A fitted model's guesses (not calculations):

## K₇Fe₇BRhF₄₈ (R-3, no. 148)
ML-r²SCAN shifted to the HSE06 gap results
refractive index at 589 nm: 1.69

## Bi₄TaO₈Cl (P4/mmm, no. 123)
ML-r²SCAN+U and HSE06 results
total integrated IR intensity: 19173 km/mol

## Cs₂NaSbCl₆ (Fm-3m, no. 225)
ML-r²SCAN+rVV10 shifted to the HSE06 gap results
absorption threshold for vertical transitions at α = 1 μm⁻¹: 4.22 eV

## Ge3RuO8 (C2/m)
ML-DFT (r2SCAN) results
min(E_non-FM) − E_FM: -34 meV per magnetic atom

## MnPdPtSe₄ (Imma, no. 74)
ML-DFT (r2SCAN) results
E_form (SOC): -0.49 eV/atom

## Sc₄YPo₅ (I4/m, no. 87)
ML-r²SCAN+rVV10 results
imaginary part of the dielectric constant due to interband transitions at 0.75 eV: 11.2

## La₆AuSe₃S₂ (C2/m, no. 12)
ML-r²SCAN+rVV10 results
ρλ: 33.6 ×10⁻¹⁶ Ω m²

## KSnAsSe₅ (Pbam, no. 55), absolute temperature 300 K
ML-r²SCAN+rVV10 results
lattice thermal conductivity κ_L for 100 nm grains: 0.429 W/m·K